Sr3Ge2As4 [C2/c] by ML-r2SCAN+rVV10 => estimated V(∂Eg^dir/∂V) 1.83 eV
CuNi2(AsO4)2 [P-1] by ML-r2SCAN => estimated V(∂Eg^dir/∂V) -0.34 eV
C6H6CdI2N4 [P-1] by ML-r2SCAN+rVV10 => estimated V(∂Eg^dir/∂V) 0.71 eV
ZrIrBi [F-43m] by ML-r2SCAN => estimated V(∂Eg^dir/∂V) -7.84 eV
lanthanum chromate(V) [I41md] by ML-r2SCAN+U => estimated V(∂Eg^dir/∂V) 0.14 eV
CdSiAg8Se4S9 [C2221] by ML-r2SCAN => estimated V(∂Eg^dir/∂V) -1.04 eV
Mg2Sn2SbP3 [C2] by ML-r2SCAN+rVV10 => estimated V(∂Eg^dir/∂V) -4.33 eV
BaCuGe2O6 [P21/c] by ML-r2SCAN => estimated V(∂Eg^dir/∂V) 0.14 eV
RbAuSnTe3 [Ibam] by ML-r2SCAN => estimated V(∂Eg^dir/∂V) 1.57 eV
K2AgZn(SCN)5 [Pmn21] by ML-r2SCAN => estimated V(∂Eg^dir/∂V) 0.87 eV
CaAgScS3 [P212121] by ML-r2SCAN+rVV10 => estimated V(∂Eg^dir/∂V) 2.40 eV
Bi2Zr3O9 [P21] by ML-r2SCAN+U => estimated V(∂Eg^dir/∂V) 1.99 eV
InRe2O5I [C2221] by ML-r2SCAN => estimated V(∂Eg^dir/∂V) -1.19 eV
barium orthophosphate [P21/c] by ML-r2SCAN => estimated V(∂Eg^dir/∂V) -4.69 eV
C26H31TaO3 [P1] by ML-r2SCAN+rVV10 => estimated V(∂Eg^dir/∂V) 0.44 eV
Rb2Ca3(SeO3)4 [P-1] by ML-r2SCAN => estimated V(∂Eg^dir/∂V) 1.07 eV
PbSi15F64 [P-43m] by ML-r2SCAN => estimated V(∂Eg^dir/∂V) -0.80 eV
LiBSe3 [P21/c] by ML-r2SCAN+rVV10 => estimated V(∂Eg^dir/∂V) 0.87 eV
Y2As2O7 [Fd-3m] by ML-r2SCAN+U => estimated V(∂Eg^dir/∂V) -2.67 eV
LaGa2AlS6 [C2/c] by ML-r2SCAN => estimated V(∂Eg^dir/∂V) -0.23 eV
LiBa4GaSb4 [P21] by ML-r2SCAN+rVV10 => estimated V(∂Eg^dir/∂V) 1.19 eV
C3H5PO3 [P21/c] by ML-r2SCAN+rVV10 => estimated V(∂Eg^dir/∂V) 0.28 eV
CuZnRhF6 [P42nm] by ML-r2SCAN => estimated V(∂Eg^dir/∂V) -0.89 eV
K2La2PaS6 [C2/m] by ML-r2SCAN+rVV10 => estimated V(∂Eg^dir/∂V) 1.51 eV
Ag2B2SeS3 [C2] by ML-r2SCAN => estimated V(∂Eg^dir/∂V) 1.04 eV
Cs4Te15Pt7O40 [Pca21] by ML-r2SCAN+rVV10 => estimated V(∂Eg^dir/∂V) 0.47 eV
C4H4AtKO5 [P21/c] by ML-r2SCAN+rVV10 => estimated V(∂Eg^dir/∂V) 0.76 eV
palladium thiophosphate [P-3m1] by ML-r2SCAN+rVV10 => estimated V(∂Eg^dir/∂V) 2.29 eV
Cd2Al2S5 [P-3m1] by ML-r2SCAN => estimated V(∂Eg^dir/∂V) -2.24 eV
La2BaNbO6 [R-3] by ML-r2SCAN => estimated V(∂Eg^dir/∂V) 0.76 eV
SrMgO2 [P3121] by ML-r2SCAN => estimated V(∂Eg^dir/∂V) -5.49 eV